Machine-learning estimates, not calculations

ML-predicted r²SCAN+rVV10 predicts that Td-WTe2(001) grown on cubic CuI(100) (remark: this method failed a lab check: work of separation) has a work of interfacial separation of 0.31 J m-2.